Estimates from a network trained on simulations for possibly hypothetical materials (not calculations).

Calculations on the (101) surface of SrPd2Bi2 in P4/nmm with ML-r2SCAN yield a work function φ of 3.29 eV. With ML-r2SCAN with HSE06's shift, we obtain for amorphous Ni85Zr15 oxynitride with 48% N (remark: a learned potential made the glass; this method failed a lab check) a predicted optical gap E_opt from Tauc extrapolation of 2.88 eV. With ML-r2SCAN with HSE06 band edges, we obtain for K on Pb's site in PbZrO3 in Pbam (in the growth that favours it most) (remark: further charges may be stable) a defect formation energy at mid-gap of -0.42 eV. With ML-r2SCAN+rVV10, we obtain for BaTe3O8 in C2/c (remark: without LO-TO splitting) a maximum zone-center phonon frequency (no LO-TO splitting) of 769 cm⁻¹. With ML-PBEsol, we obtain for the (0 1 0) Hf4V3MoO4 surface in No. 31 a surface energy of 1.72 J/m². With ML-HSE06, we obtain for MgBO2F in No. 29 a predicted band gap of 7.54 eV. Calculations on the Si0.15625Ge0.84375/Al0.6875Ga0.3125As interface, coherently strained to (110)-oriented GaAs with ML-HSE06 with spin–orbit coupling (remark: this method failed a lab check) yield a barrier height for electrons going from Si0.15625Ge0.84375 to Al0.6875Ga0.3125As of 0.21 eV. Calculations on the (1 0 1) Sr2HfO4 surface in No. 139 (from the bulk band edges) with ML-HSE06 yield an IP of 5.26 eV.